Estimates for ideal, clean interfaces

Crystal & Method & Remark & Result \\
\hline
Cu3Au(111) on LiF(001) (rock salt structure) & ML-estimated r2SCAN+rVV10 & this method failed a lab check: a work of adhesion's change between two substrates & interface separation energy 0.38 J m-2 \\
CsICl$_2$(01$\bar{1}$2)/AlN(0001)A stack & ML-estimated r2SCAN+rVV10 & - & work of separation per unit area 0.42 J m-2 \\
SrTiO$_3$(110)/ZrOS(110) stack & ML-estimated r2SCAN+rVV10 & - & work of separation per unit area 1.65 J m-2 \\
Fm-3m Au(111) on R-3c LaCuO3(10-14) & ML-estimated r2SCAN+rVV10 & - & work of separation per unit area 1.29 J m-2 \\
Pm-3m Ni3Si(110) on Fm-3m Cu(111) & ML-estimated r2SCAN+rVV10 & - & work of separation per unit area 3.64 J m-2 \\
P-62m Pd2Si(10-10) on Im-3m V(110) & ML-estimated r2SCAN+rVV10 & - & work of separation per unit area 4.26 J m-2 \\
Ir(111)/Ta$_3$Al$_2$C(110) stack & ML-estimated r2SCAN+rVV10 & - & work of separation per unit area 5.48 J m-2 \\
Y$_2$C(0001)/CdBr$_2$(0001) stack & ML-estimated r2SCAN+rVV10 & this method failed a lab check: work of separation & work of separation per unit area 1.84 J m-2 \\
YTaO$_4$(001)/Na$_3$P(0001) stack & ML-estimated r2SCAN+rVV10 & - & work of separation per unit area 0.52 J m-2 \\
Fm-3m Cu(100) on Fm-3m Rh(110) & ML-estimated r2SCAN+rVV10 & - & work of separation per unit area 3.71 J m-2 \\
I4/m Zr5Te4(100) on I-4 ZnAl2Se4(001) & ML-estimated r2SCAN+rVV10 & this method failed a lab check: work of separation & work of separation per unit area 0.59 J m-2 \\
PdHg(110)/ScS(100) stack & ML-estimated r2SCAN+rVV10 & - & work of separation per unit area 1.34 J m-2 \\
Pd(111)/Sr$_3$GeO(001) stack & ML-estimated r2SCAN+rVV10 & this method failed a lab check: work of separation & work of separation per unit area 2 J m-2 \\
Ir(111)/Pb(110) stack & ML-estimated r2SCAN+rVV10 & - & work of separation per unit area 2.49 J m-2 \\
Ag(111) on NbN(110) & ML-estimated r2SCAN+rVV10 & this method has passed no lab check, and failed one on pairs that react & interface separation energy 2.39 J m-2 \\
Ta$_5$B$_6$(010)/Ca$_2$ZnN$_2$(001) stack & ML-estimated r2SCAN+rVV10 & this method failed a lab check: work of separation & work of separation per unit area 1.56 J m-2 \\
Ba$_2$CaWO$_6$(001)/PdSe$_2$(001) stack & ML-estimated r2SCAN+rVV10 & - & work of separation per unit area 0.66 J m-2 \\
YGe$_3$(010)/CuAu(001) stack & ML-estimated r2SCAN+rVV10 & - & work of separation per unit area 2.92 J m-2 \\
Fm-3m ZrB12(100) on Fd-3m HfMo2(110) & ML-estimated r2SCAN+rVV10 & - & work of separation per unit area 5.46 J m-2 \\
MoP(10$\bar{1}$0)/Y$_2$Si$_2$O$_7$(110) stack & ML-estimated r2SCAN+rVV10 & this method failed a lab check: work of separation & work of separation per unit area 0.69 J m-2 \\
LuNiSb(110)/WSe$_2$(0001) stack & ML-estimated r2SCAN+rVV10 & - & work of separation per unit area 0.6 J m-2 \\
CaO$_2$(001)/MgTa$_2$O$_6$(100) stack & ML-estimated r2SCAN+rVV10 & - & work of separation per unit area 0.5 J m-2 \\
rhombohedral BaTiO$_3$(11$\bar{2}$0)/ZnCN$_2$(110) stack & ML-estimated r2SCAN+rVV10 & - & work of separation per unit area 0.83 J m-2 \\
Cu$_6$Sn$_5$(100)/NbSe$_3$(001) stack & ML-estimated r2SCAN+rVV10 & - & work of separation per unit area 0.82 J m-2 \\